{"formula": "ZnCdS (Zn content 18.75%)/AlAsSb (Sb content 25%) interface, strained to InP (001)", "xc": "ML-HSE06+SOC", "remark": "this method failed a lab check", "conduction-band edge of the second layer above that of the first layer [eV]": 0.7}
{"formula": "GePt₃", "sg": "I4/mcm, no. 140", "case": "single Pt ↔ Ge site swap, charge: 0", "xc": "ML-r2SCAN", "formation energy of a close antisite pair [eV]": 1.7}